Q: What does ML-r2SCAN meta-GGA give for AgKRbF₆ (space group Cm, No. 8)?
A: The electron effective mass m* is 6.8 m0.

Q: What does ML-r2SCAN meta-GGA give for a-HfO₂-SrO-Y₂O₃ (32.8 mol% SrO and 5.8 mol% Y₂O₃, balance HfO₂) (remark: a learned potential made the glass)?
A: The static dielectric constant is 16.3.

Task: estimate the ML-r2SCAN meta-GGA result for a single indium impurity atom in fcc platinum.
Answer: enthalpy of solution from the pure element -1.69 eV

Q: What does ML-r2SCAN, quasi-harmonic to first order give for AlNiLa (space group P6̄2m, No. 189)?
A: The r²SCAN orientation-averaged coefficient of linear thermal expansion at 300 K is 13.2 ppm/K.

Task: estimate the ML-r2SCAN+rVV10 with HSE06 band edges result for the Rh (100)–single-layer MoSSe (Se side down) interface (remark: this method failed a lab check).
Answer: φ_Bn 1.04 eV

Q: What does ML-PBEsol+SOC give for La2Bi (space group Fd-3m)?
A: The room-temperature resistivity is 102 μΩ·cm.

Task: estimate the ML-r2SCAN meta-GGA result for a neutral missing Gd atom (VGd) in CdRuGd₄ (space group F4̄3m, No. 216) (gadolinium chemical potential at its upper limit).
Answer: E_form 1.92 eV

Task: estimate the ML-r2SCAN meta-GGA result for a (001)-oriented IrBaSi surface (space group P4/nmm, No. 129).
Answer: electron work function 2.49 eV

Q: What does ML-r2SCAN+rVV10 give for a-Zr₀.₈₆Hf₀.₁₄O₂ (remark: a learned potential made the glass)?
A: The elastic modulus (E) is 142 GPa.

Q: What does ML-HSE06 hybrid DFT give for interstitial Se in Mg3HgSe4 (space group P-43m) (remark: further charges may be stable)?
A: The trap level E_t − E_v (+/0) is 0.56 eV.

Task: estimate the ML-r2SCAN meta-GGA result for a-Hf₀.₅₄Zr₀.₂₅Si₀.₂₁O₂ (remark: a learned potential made the glass).
Answer: static dielectric constant 16.0

Q: What does ML-HSE06+SOC give for the junction between In₀.₁₈₇₅Al₀.₈₁₂₅As₀.₂₅Sb₀.₇₅ and GaAsSb (Sb fraction 0.9375), coherently strained to (001)-oriented InP (remark: this method failed a lab check)?
A: The conduction band offset of GaAs₀.₀₆₂₅Sb₀.₉₃₇₅ with respect to In₀.₁₈₇₅Al₀.₈₁₂₅As₀.₂₅Sb₀.₇₅ is -0.04 eV.

Q: What does ML-r2SCAN meta-GGA give for the (331) surface of La2Mg (space group Fm-3m)?
A: The electron work function is 3.01 eV.

Q: What does ML-HSEsol give for In₄GaAs₅ (space group Imm2, No. 44) (remark: without LO-TO splitting)?
A: The highest phonon wavenumber at q = 0 (without LO–TO splitting) is 255 1/cm.

Task: estimate the ML-r2SCAN+rVV10 with HSE06 band edges result for Re(0001) on SiO2(001) (α-cristobalite structure).
Answer: φ_Bn 3.37 eV

Task: estimate the ML-r2SCAN meta-GGA result for Tc₃Al on a-HfSiO₄ (remark: a learned potential made the glass; this method failed a lab check).
Answer: effective metal work function 4.24 eV

Q: What does ML-r2SCAN+rVV10 give for HfSiS (001) on a ZnSnP₂ (110) substrate (remark: this method failed a lab check)?
A: The interfacial work of separation is 0.34 J/m2.

Q: What does ML-r2SCAN meta-GGA give for a neutral missing O atom (VO) in Ag₂O₅ (space group C2/c, No. 15) (oxygen chemical potential at its upper limit)?
A: The E_form is 0.19 eV.

Task: estimate the ML-r2SCAN+rVV10 with HSE06 band edges result for Cr₃C₂ (001) on top of ZnIn₂Se₄ (100) (remark: this method failed a lab check).
Answer: φ_Bn 0.56 eV

Task: estimate the ML-r2SCAN meta-GGA result for a (023)-oriented Hf₄SiN₂ surface (space group Cmcm, No. 63).
Answer: electron work function 3.55 eV

Task: estimate the ML-r2SCAN+rVV10 result for Hg₄TlBe₅Rb₇Te₈Se (space group C2/m, No. 12).
Answer: incompressibility 22.8 GPa

Q: What does ML-r2SCAN+U give for NiCo₇O₈ (space group P6₃/m, No. 176)?
A: The average linear thermal expansion coefficient at 300 K is 8.0 ppm/K.

Task: estimate the ML-r2SCAN+rVV10 result for a (100)-oriented UCaBa₂O₆ surface (space group P2₁/c, No. 14).
Answer: VBM depth below vacuum 5.09 eV

Q: What does ML-r2SCAN, quasi-harmonic to first order give for Y₃Pt (space group Pm3̄m, No. 221)?
A: The r²SCAN orientation-averaged coefficient of linear thermal expansion at 300 K is 11.0 ppm/K.

Q: What does ML-r2SCAN with HSE06 band edges give for YGa₂ deposited on InP (100) (remark: this method failed a lab check)?
A: The φ_Bn is 0.15 eV.

Q: What does ML-r2SCAN meta-GGA give for PtCu₅Zn₂Y (space group P6̄2m, No. 189)?
A: The shear modulus is 41.1 GPa.

Q: What does ML-r2SCAN meta-GGA give for Y₂GeAl₃ (space group Fmmm, No. 69)?
A: The Drude plasma frequency is 3.95 eV.

Q: What does ML-r2SCAN meta-GGA give for a (001)-oriented NbThGe₂ surface (space group Pnma, No. 62)?
A: The surface energy σ is 1.30 J/m2.

Task: estimate the ML-DFT (PBEsol) result for the (001) surface of Sc4Bi3Te (space group I4/mmm).
Answer: surface energy σ 0.52 J/m2

Q: What does ML-r2SCAN+rVV10 with HSE06 band edges give for Mg-site Mn (MnMg) in Al₂MgSe₄ (space group R3̄m, No. 166) (under the most favorable growth conditions for the defect) (remark: further charges may be stable)?
A: The ΔH_f (E_F = E_VBM + E_g/2) is -0.22 eV.

Q: What does ML-r2SCAN with HSE06 band edges give for a Ge antisite on the Al site (GeAl) in Al₂GeO₅ (space group P1̄, No. 2) (under the most favorable growth conditions for the defect) (remark: further charges may be stable)?
A: The ΔH_f (E_F = E_VBM + E_g/2) is 0.19 eV.

Task: estimate the ML-r2SCAN+rVV10 result for a (110)-oriented BiTlPt surface (space group F4̄3m, No. 216).
Answer: surface energy σ 0.66 J/m2